* monoclinic AgGeBi in C2/m, no. 12: ML-r2SCAN+rVV10 elastic constant C33 76 GPa
* orthorhombic SrMgNiSi in Ibam, no. 72: ML-r²SCAN elastic constant C33 77 GPa
* orthorhombic MgSc₆P₂Pd₈Ru₅ in Immm, no. 71: ML-r²SCAN elastic constant C33 246 GPa
* orthorhombic Zn₂MnAs₂ in Ibam, no. 72: ML-r²SCAN elastic constant C33 123 GPa
* tetragonal Tc₅Ge₂As₅ in P4̄n2, no. 118: ML-r2SCAN+rVV10 elastic constant C33 318 GPa
* tetragonal AgAu₆Zn₄ in I4̄2m, no. 121: ML-r²SCAN elastic constant C33 156 GPa
* Y2MgTe in Cmcm: ML-r2SCAN+rVV10 elastic constant C33 86 GPa
* tetragonal Ti₂Ta₂Mn in I4/mmm, no. 139: ML-r²SCAN elastic constant C33 239 GPa